SbBr4F (I-4) was studied in ML-r2SCAN+rVV10, where its hole mass equals 5.1 m₀.